Estimates from a network trained on simulations:

When Y2SiO5(10-1) covered by NiTe2(0001) is calculated with ML-r²SCAN+rVV10 with HSE06 band edges (remark: this method failed a lab check), the electron barrier is 3.25 eV.
When Cu substituting for Be in hexagonal BeTe (P63mc) (under the most favorable growth conditions for the defect) is calculated with ML-r²SCAN with HSE06 band edges (remark: further charges may be stable), the formation energy with Fermi level in mid gap is -0.40 eV.
When BeMo on amorphous ZrO2 is calculated with ML-r2SCAN meta-GGA (remark: a learned potential made the glass; this method failed a lab check), the effective work function is 3.94 eV.
When the (112) surface of La3Be2ZnBi6 (P4/mmm) is calculated with ML-r2SCAN meta-GGA, the work function is 3.78 eV.
We ran ML-r2SCAN meta-GGA on Ca9In4 (R3) and found that its plasma frequency is 1.37 eV.
When Pm-3m TlBr(110) on P63mc CdS(0001)A is calculated with ML-r²SCAN+rVV10 (remark: this method failed a lab check), the work of separation is 0.55 J/m².
When Cl substituting for O in tetragonal GeO2 (P42/mnm) is calculated with ML-r²SCAN with HSE06 band edges (remark: further charges may be stable), the transition level above valence band (+1/0) is 3.73 eV.
We ran ML-r²SCAN+rVV10 on triclinic B12H17NO4 (P-1) and found that its electron effective mass is 8.1 m_e.
When amorphous titanium zirconium germanium oxide (Zr/(Ti+Zr+Ge) = 0.2, Ge/(Ti+Zr+Ge) = 0.15) is calculated with ML-r²SCAN+rVV10 (remark: a learned potential made the glass), the formation energy is -3.13 eV/atom.
When monoclinic C6H13InO3 (Cc) is calculated with ML-r2SCAN meta-GGA (remark: without LO-TO splitting), the highest zone-center phonon is 3160 cm-1.
When amorphous ZrBaWOx (Zr:Ba:W = 50:27:23) is calculated with ML-r²SCAN+rVV10 (remark: a learned potential made the glass), the density is 5.65 g/cm³.
We ran ML-r2SCAN meta-GGA on the (10-10) trigonal Ni2MoO6 surface (P-3) and found that its ionization potential is 6.66 eV.